Compound & Symmetry & System & Functional & Remark & Result \\
\hline
orthorhombic Ca$_{2}$TiO$_{4}$ & Pnma, #62 & point defect $\mathrm{Al_{Ti}}$ & ML-r²SCAN with HSE06 band edges & further charges may be stable & (-1/0) acceptor level above the valence band 1.86 eV \\
monoclinic LiNa$_{3}$WO$_{5}$ & C2/m, #12 & - & ML-r²SCAN & - & rigidity modulus 45.2 GPa \\
Im-3m W(110) on Fm-3m PbS(100) & - & - & ML-r²SCAN+rVV10 with HSE06 band edges & this method failed a lab check & barrier height Φ$_{Bn}$ 0.01 eV \\
orthorhombic SrTm$_{2}$Se$_{4}$ & Pnma, #62 & - & ML-r²SCAN & - & static dielectric constant 15.1 \\